compound  symmetry  functional  remark  result
tetragonal SrAgAu2Zn  I-4m2  ML-r2SCAN  -  colour parameter L* 85.9
amorphous Al79Y19Nb2 oxide  -  ML-r²SCAN+rVV10  a learned potential made the glass  average bond length 1.942 angstrom
Ni5Se3  Ima2  ML-r²SCAN+rVV10  -  DOS at E_F 0.70 per eV per atom
cubic YMgPtPd  F-43m  ML-r2SCAN  -  ħω_p (intraband, unscreened) 6.43 eV
tetragonal VCrPt2  P4/mmm  ML-r2SCAN  -  spin polarisation P(E_F) -28 %
rhombohedral ScGa2CrS6  R3  ML-r²SCAN shifted to the HSE06 gap  -  estimated E_onset − E_g 0.181 eV
tetragonal Sn5Te4I  I4/m  ML-HSE06  -  estimated fundamental gap including spin–orbit effects 0.00 eV
rhombohedral Ba24MgTi2Te12  R3  ML-r2SCAN  -  daylight transmittance of a 10 nm film 65.5 %
CaBe3O4  P-62c  ML-r2SCAN  -  longitudinal wave speed c_L 9.63 km/s
tetragonal PtPd2Zn  P4mm  ML-r2SCAN  -  daylight transmittance of a 10 nm film 25.0 %
trigonal Ga8CoTe4Pd13  P3m1  ML-r2SCAN  probably metallic, and in good metals electrons carry most of the heat  κ_min 0.605 W m-1 K-1
monoclinic NbNi2Pt4  C2/m  ML-r2SCAN  -  daylight transmittance of a 10 nm film 12.1 %